Machine-learning estimates, not calculations

Compound, Theory, Remark, Result
P63/mmc Lu(0001) on Pm-3m CsHgF3(110), surrogate r2SCAN+rVV10, this method failed a lab check: work of separation, work of separation per unit area 4.82 J m-2
Cmcm YSi(111) on I-42d ZnSiAs2(100), surrogate r2SCAN+rVV10, this method failed a lab check: work of separation, work of separation per unit area 1.13 J m-2
tetragonal PdS (101) with a cubic CaF2 (110) overlayer, surrogate r2SCAN+rVV10, -, work of separation per unit area 0.56 J m-2
cubic LuNiSb (100) with a cubic TbHg (111) overlayer, surrogate r2SCAN+rVV10, this method failed a lab check: work of separation, work of separation per unit area 2.25 J m-2
cubic GeTe (110) with a cubic MgCu2 (110) overlayer, surrogate r2SCAN+rVV10, this method failed a lab check: work of separation, work of separation per unit area 1.74 J m-2
cubic TiRu (100) with a hexagonal AlB2 (10-11) overlayer, surrogate r2SCAN+rVV10, -, work of separation per unit area 4.28 J m-2
rhombohedral NaYS2 (10-11) with a tetragonal WSi2 (001) overlayer, surrogate r2SCAN+rVV10, this method failed a lab check: work of separation, work of separation per unit area 0.92 J m-2
orthorhombic NiGe (101) with a trigonal TiTe2 (0001) overlayer, surrogate r2SCAN+rVV10, -, work of separation per unit area 1.14 J m-2
cubic TiW (111) [bcc (111)] with a cubic TmIn3 (111) overlayer, surrogate r2SCAN+rVV10, -, work of separation per unit area 3.03 J m-2
Pm-3m SrMg(100) on Pnma SrNbO3(010), surrogate r2SCAN+rVV10, -, work of separation per unit area 2.12 J m-2
cubic PaAs (100) with a cubic TiN (100) overlayer, surrogate r2SCAN+rVV10, -, work of separation per unit area 1.45 J m-2
Pm-3m YPt3(110) on Pnma PtGe(011), surrogate r2SCAN+rVV10, -, work of separation per unit area 3.04 J m-2
Fm-3m CaSe(100) on F-43m BAs(100), surrogate r2SCAN+rVV10, -, work of separation per unit area 0.27 J m-2
trigonal Tm2O2S (01-11) with an orthorhombic PdSi (011) overlayer, surrogate r2SCAN+rVV10, this method failed a lab check: work of separation, work of separation per unit area 1.43 J m-2
tetragonal Ta2Si (112) with a cubic RuAl (110) overlayer, surrogate r2SCAN+rVV10, -, work of separation per unit area 4.33 J m-2
rhombohedral CaCN2 (11-20) with an orthorhombic AlTaO4 (010) overlayer, surrogate r2SCAN+rVV10, -, work of separation per unit area 0.86 J m-2
tetragonal LaCuOSe (100) with a cubic ScAl3 (110) overlayer, surrogate r2SCAN+rVV10, this method failed a lab check: work of separation, work of separation per unit area 1.65 J m-2
P6/mmm YSi2(10-11) on I41md NbP(103), surrogate r2SCAN+rVV10, -, work of separation per unit area 1.82 J m-2
cubic RbBr (100) with a hexagonal Ti2AlN (0001) overlayer, surrogate r2SCAN+rVV10, this method failed a lab check: work of separation, work of separation per unit area 0.44 J m-2
CuAu (101) deposited on N-ended Ti3AlN (001) (antiperovskite structure), surrogate r2SCAN+rVV10, "this method has passed no lab check, and failed one on pairs that react", interface separation energy 2.47 J m-2
Pnma MoGe2(101) on P-3m1 Ge2As2Te5(0001), surrogate r2SCAN+rVV10, this method failed a lab check: work of separation, work of separation per unit area 1.1 J m-2
cubic KMgH3 (110) with a cubic ScSb (100) overlayer, surrogate r2SCAN+rVV10, this method failed a lab check: work of separation, work of separation per unit area 0.97 J m-2
orthorhombic TlF3 (010) with a hexagonal HfB2 (10-11) overlayer, surrogate r2SCAN+rVV10, this method failed a lab check: work of separation, work of separation per unit area 4.08 J m-2
P63/mmc BN(0001) on Fm-3m PbSe(100), surrogate r2SCAN+rVV10, -, work of separation per unit area 0.33 J m-2